| crystal | method | remark | electron barrier [eV] |
|---|---|---|---|
| P6/mmm TiB2(10-12) on Pbca ZnSb(010) | ML-r²SCAN+rVV10 with HSE06 band edges | this method failed a lab check | 0.5 |
| cubic ScAl₃(100)/rhombohedral LaCuO₂(01-12) contact | ML-r²SCAN+rVV10 with HSE06 band edges | this method failed a lab check | 1.0 |
| β-Ta₂N(10-10)/monoclinic LuNbO₄(010) contact | ML-r²SCAN+rVV10 with HSE06 band edges | this method failed a lab check | 0.7 |
| cubic BaMoO₃(111)/tetragonal AlInP₂(100) [zincblende (110)] contact | ML-r²SCAN+rVV10 with HSE06 band edges | this method failed a lab check | 1.0 |
| orthorhombic NiGe(101)/orthorhombic Ca₂SnO₄(010) contact | ML-r²SCAN+rVV10 with HSE06 band edges | this method failed a lab check | 1.3 |
| orthorhombic TiSi(001)/rhombohedral RbSmSe₂(10-14) contact | ML-r²SCAN+rVV10 with HSE06 band edges | this method failed a lab check; 4f levels left out | 0.7 |
| L10 NbIr(100)/cubic ZrOS(110) contact | ML-r²SCAN+rVV10 with HSE06 band edges | this method failed a lab check | 0.8 |
| cubic RuAl(110)/rocksaline MgMoN₂(0001) contact, fit 3 | ML-r²SCAN+rVV10 with HSE06 band edges | this method failed a lab check | 1.6 |
| hexagonal Ti(10-10)/cubic CaF₂(110) contact | ML-r²SCAN+rVV10 with HSE06 band edges | this method failed a lab check | 2.1 |
| P-6m2 WC(10-11) on P-4m2 Si3Ge(112) [diamond structure (110)] | ML-r²SCAN+rVV10 with HSE06 band edges | this method failed a lab check | 0.5 |
| tetragonal Zr₃Te(110)/cubic In₂O₃(110) contact | ML-r²SCAN+rVV10 with HSE06 band edges | this method failed a lab check | -0.6 |
| Fm-3m Ac(111) on Fm-3m Cs2PtCl6(111) | ML-r²SCAN+rVV10 with HSE06 band edges | this method failed a lab check | 0.6 |
| P-3m1 Ag2F(10-10) on Fd-3m Si(110) | ML-r²SCAN+rVV10 with HSE06 band edges | this method failed a lab check | 0.7 |
| D03 LaMg₃(100)/rhombohedral InF₃(10-14) contact, fit 2 | ML-r²SCAN+rVV10 with HSE06 band edges | this method failed a lab check | -0.1 |
| cubic TiC(100)/cubic CaF₂(111) contact | ML-r²SCAN+rVV10 with HSE06 band edges | this method failed a lab check | 3.5 |
| cubic ZrRu(110)/orthorhombic GeF₂(101) contact | ML-r²SCAN+rVV10 with HSE06 band edges | this method failed a lab check | 2.2 |
| Fm-3m ScB12(100) on Pn-3m SiC2N4(110) | ML-r²SCAN+rVV10 with HSE06 band edges | this method failed a lab check | 2.9 |
| P63/mmc Ti2GaN(0001) on I4/m XeIF7(001) | ML-r²SCAN+rVV10 with HSE06 band edges | this method failed a lab check | 1.6 |
| α-Al(110)/cubic MnSe(100) contact | ML-r²SCAN+rVV10 with HSE06 band edges | this method failed a lab check | 1.2 |
| cubic VH₂(110)/tetragonal SrMoO₄(001) contact | ML-r²SCAN+rVV10 with HSE06 band edges | this method failed a lab check | 0.7 |
| Fm-3m ThN(110) on Fm-3m Li2Se(111) | ML-r²SCAN+rVV10 with HSE06 band edges | this method failed a lab check | 0.6 |
| Fd-3m TiW(110) [bcc (110)] on I-4 BAsO4(100) | ML-r²SCAN+rVV10 with HSE06 band edges | this method failed a lab check | 1.8 |
| hexagonal Be(10-11)/antiperovskite Na₃OCl(100) contact | ML-r²SCAN+rVV10 with HSE06 band edges | this method failed a lab check | 0.5 |
| P63/mmc Tl(10-11) on F-43m AlSb(100), fit 2 | ML-r²SCAN+rVV10 with HSE06 band edges | this method failed a lab check | 1.1 |
| rhombohedral Bi₄Se₃(0001)/triclinic Nb₂Se₉(010) contact | ML-r²SCAN+rVV10 with HSE06 band edges | this method failed a lab check | 0.6 |
| fcc Au(111)/orthorhombic SrH₂(011) contact, fit 3 | ML-r²SCAN+rVV10 with HSE06 band edges | this method failed a lab check | 1.8 |
| fcc Pd(110)/double perovskite Ca₃WO₆(001) contact | ML-r²SCAN+rVV10 with HSE06 band edges | this method failed a lab check | 1.6 |
| hcp Lu(0001)/trigonal Si₃N₄(10-10) contact | ML-r²SCAN+rVV10 with HSE06 band edges | this method failed a lab check | 3.3 |
| hexagonal Ru(10-11)/cubic GaAs(110) contact, fit 4 | ML-r²SCAN+rVV10 with HSE06 band edges | this method failed a lab check | 0.4 |
| P63/mmc C(0001) on R-3m Ba2NF(0001) | ML-r²SCAN+rVV10 with HSE06 band edges | this method failed a lab check | 1.4 |
| D8m V₅Si₃(110)/cubic Li₂S(111) contact | ML-r²SCAN+rVV10 with HSE06 band edges | this method failed a lab check | 0.9 |
| β-W(110)/tetragonal PbTiO₃(100) contact | ML-r²SCAN+rVV10 with HSE06 band edges | this method failed a lab check | 0.4 |